Neither calculated nor measured, every value below is a machine-learned model's estimate of what the named method would find. Some random noise has been added.

Estimated binding energy (separated minus paired, all defects neutral) for ZnS with F on the S sublattice sitting right next to H on the S sublattice (ML-estimated HSE06): 1.6 eV.
Evaluating the association energy (energy released on pairing, with all species neutral) for an extra W atom on the monolayer and Nb on the Mo sublattice side by side in monolayer MoS2 with ML-estimated HSE06 gives 1.6 eV.
If ML-estimated HSE06 is used for a complex of one vacancy and three N on adjoining lattice sites in Ge (Fd-3m) after capturing W at an interstitial site, the resulting interstitial detachment energy (cost of moving the added interstitial far from the cluster, all species neutral) is 4.3 eV.
In the ML-estimated r2SCAN description of substitutional In on the Si site at the interface of Pd5B2 (relaxed from COD 1525620) on Si(111) (remark: an idealized interface), the best-site segregation energy is -1.4 eV.
Entry for a single Ga atom replacing Si adjacent to a single Sb atom replacing Ge in SiGe: ML-estimated HSE06 neutral-pair binding energy = about 1.8 eV.
Turning to Pt on the N sublattice directly beside the O monovacancy in orthorhombic Si2N2O, the ML-estimated HSE06 binding energy (cost of moving the two defects far apart, all species neutral) amounts to about 2.3 eV.
For the nearest-neighbour pair of Li at a site normally held by Zr and a single Cl atom replacing O in ZrO2 (P21/c), we find the ML-estimated HSE06 neutral complex binding energy to be 5.7 eV.
Evaluating the neutral binding energy (referenced to the two isolated neutral defects, positive if pairing is favoured) for SiGe, ordered as zinc blende (the real alloy is random) with Br substituting for Si sitting right next to Ta at a site normally held by Ge with ML-estimated HSE06 gives about 1.3 eV.
Evaluating the segregation energy per atom (most stable interface position minus a position inside the semiconductor) for the V2C/Si(001) interface with the Ge_Si substitutional defect (remark: an idealized interface) with ML-estimated r2SCAN gives -0.3 eV.
Q: What is the ML-estimated r2SCAN dopant segregation energy (positive if the dopant prefers the semiconductor interior to every interface site) for a single F interstitial at the interface between Pt and Si(110) (remark: an idealized interface)? A: -2.3 eV.
